# Predictions of a model fitted to DFT for possibly hypothetical materials (not first-principles results)

Rh2Ge on CdS (0001) / ML-r²SCAN / interfacial energy 1.0 J m⁻²
VPt3 on InP(001) / ML-r²SCAN / interfacial energy 0.3 J m⁻²